Surrogate-model predictions

Calculations on Ga at a site normally held by Si next to interstitial Be in 4H-SiC with surrogate HSE06 yield a complex binding energy with E_F at the valence band's top of 1.33 eV.

With ML-HSE06, we obtain for the 1NN complex of Zr substituting for Si with Mg at a site normally held by Si in β-Si3N4 an energy gain upon Mg_Si(-1) + Zr_Si(0) → Mg_Si–Zr_Si(-1) of 0.17 eV.

With ML-HSE06, we obtain for the Ag_Al-Y_Al complex in α-Al2O3 a neutral binding energy of 0.49 eV.

With surrogate HSE06, we obtain for a complex of Li in place of one Si atom and N replacing an O atom in α-quartz SiO2 (P3221) an energy lowering upon pairing, Li_Si(-1) + N_O(0) → Li_Si–N_O(-1) of 2.65 eV.

Calculations on a complex of Mn substituting for Ga and interstitial Cl in zinc-blende GaAs (F-43m) with ML-estimated HSE06 yield a defect-pair binding energy for Mn_Ga(-1) + Cl_i(-1) → Mn_Ga–Cl_i(-2) of 0.2 eV.

With surrogate HSE06, we obtain for the Nb_Y-Zn_Y pair in cubic Y2O3 (Ia-3) a binding energy of the -3 complex of 0.48 eV.

With ML-HSE06, we obtain for the Ca_Zr-V_Zr complex in monoclinic ZrO2 (P21/c) a binding energy (positive if they attract) (Fermi level at the conduction band's bottom) of -1.05 eV.

Calculations on a nearest-neighbor pair of silicon on the nitrogen site and aluminum replacing a gallium atom in wurtzite GaN with ML-predicted HSE06 yield a binding energy (positive if they attract) (Al_Ga(0) + Si_N(+1) → Al_Ga–Si_N(+1)) of -0.13 eV.